Machine-learning estimates, not calculations

| Compound | Functional | Remark | Work of interfacial separation [J/m^2] |
|---|---|---|---|
| cubic Co2FeAl(111) on a trigonal CaMg2Bi2(0001) substrate | estimated r²SCAN+rVV10 | this method failed a lab check: work of separation | 2.2 |
| Fm-3m Th(111) on Fm-3m ErAs(100) | estimated r²SCAN+rVV10 | - | 1.8 |
| hexagonal Ta2GaC(0001) on a cubic SrN2O6(111) substrate | estimated r²SCAN+rVV10 | this method failed a lab check: work of separation | 4.7 |
| orthorhombic Ag5SbS4(010) on a tetragonal PbTiO3(100) substrate | estimated r²SCAN+rVV10 | - | 0.6 |